Machine-learning estimates, not calculations

1. Pnma SrNbO3(010)/C2/m CoGe(001) interface: ML-r2SCAN+rVV10 work of separation per unit area 2.89 J m⁻²
2. Fd-3m ZrW2(110)/P6_3/mmc Ti2AlC(0001) interface: ML-r2SCAN+rVV10 work of separation per unit area 4.33 J m⁻²
3. Fd-3m ZrMo2(111)/P6_3/mmc Lu(0001) interface: ML-r2SCAN+rVV10 work of separation per unit area 4 J m⁻²
4. Pm-3m ErMg(110)/P-31m Ta2N(10-10) interface: ML-r2SCAN+rVV10 work of separation per unit area 3.26 J m⁻²
5. Ru(0001)/CuAl2-type Mo2B(101): ML-r2SCAN+rVV10 (remark: this method has passed no lab check, and failed one on pairs that react) interface separation energy 5.1 J m⁻²
6. Pm-3m VRh3(100)/I4/mmm K2HgO2(001) interface: ML-r2SCAN+rVV10 (remark: this method failed a lab check: work of separation) work of separation per unit area 0.64 J m⁻²
7. P63/mmc Zn(10-10) on C2/c Nb2O5(001): ML-r2SCAN+rVV10 (remark: this method failed a lab check: work of separation) work of separation per unit area 0.49 J m⁻²
8. P-6m2 WC(11-20)/P-3c1 Mg4Ta2O9(0001) interface: ML-r2SCAN+rVV10 (remark: this method failed a lab check: work of separation) work of separation per unit area 1.51 J m⁻²
9. NiAl(110) on Mo2B(101) (CuAl2 structure): ML-r2SCAN+rVV10 (remark: this method has passed no lab check, and failed one on pairs that react) interface separation energy 3.67 J m⁻²
10. Im-3m Nb(111)/Pnma BaCu2Se2(001) interface: ML-r2SCAN+rVV10 (remark: this method failed a lab check: work of separation) work of separation per unit area 3.27 J m⁻²
11. C2/m Hf2Te(100) on P6/mmm NbB2(11-20): ML-r2SCAN+rVV10 work of separation per unit area 2.6 J m⁻²
12. P-6m2 WC(10-10) on F-43m CuI(100): ML-r2SCAN+rVV10 (remark: this method failed a lab check: work of separation) work of separation per unit area 1.1 J m⁻²